## Be4RuNb in Pmn2_1
ML-r²SCAN+rVV10 results
ΔHf: -0.39 eV atom⁻¹

## I4/m XeIF7(001) on R-3c Al2O3(0001)
ML-r²SCAN+rVV10 with HSE06 band edges results
hole barrier from XeIF7 into Al2O3: -2.60 eV

## Al2O3–SiO2–SrO–Ta2O5 glass (28.9 mol% Al2O3, 43 mol% SiO2, 22.8 mol% SrO, 5.4 mol% Ta2O5)
ML-DFT (r2SCAN) results
remark: a learned potential made the glass
predicted bandgap with tail states: 4.27 eV

## V2AlC (0001) on cubic ZnS (110)
ML-r²SCAN+rVV10 with HSE06 band edges results
remark: this method failed a lab check
barrier height ΦBn: 0.76 eV